Machine-learning estimates, not calculations

1. m-HfO2, Ni_i-O_i pair: ML-HSE06 (remark: shallow levels aren't counted) transition level below conduction band (+1/0) 3.82 eV